ML estimates for known or invented materials (not calculations)

- Ba3SrCa4P4O2 [I4/mmm, no. 139]: ML-r2SCAN+rVV10 splitting of the top two valence bands 0.00 eV
- ordered Ga0.75Al0.25P [I-42m, no. 121]: ML-r2SCAN meta-GGA splitting of the top two valence bands 0.00 eV
- K2Ni(SeO4)2·6H2O [P2_1/c, no. 14]: ML-r2SCAN+U+rVV10 splitting of the top two valence bands 0.00 eV
- Sr3Sm4Ti2O13 [Pnma, no. 62]: ML-r2SCAN meta-GGA splitting of the top two valence bands 0.00 eV
- O12H12N2 [P-1, no. 2]: ML-r2SCAN+rVV10 splitting of the top two valence bands 0.04 eV
- Sr2ScO3Cl [P4/nmm]: ML-r2SCAN meta-GGA splitting of the top two valence bands 0.00 eV
- K6Br5Cl [Cc, no. 9]: ML-r2SCAN+rVV10 splitting of the top two valence bands 0.00 eV
- PbBAsO5 [P3_121, no. 152]: ML-r2SCAN meta-GGA splitting of the top two valence bands 0.13 eV
- ZnSb2F8 [C2/c, no. 15]: ML-r2SCAN+rVV10 splitting of the top two valence bands 0.01 eV
- Hf3SHBr6 [P3m1, no. 156]: ML-r2SCAN+rVV10 splitting of the top two valence bands 0.26 eV
- C10H7N5O2 [Cc]: ML-r2SCAN+rVV10 splitting of the top two valence bands 0.00 eV
- CsAg3WO5 [C2/m, no. 12]: ML-r2SCAN meta-GGA splitting of the top two valence bands 0.22 eV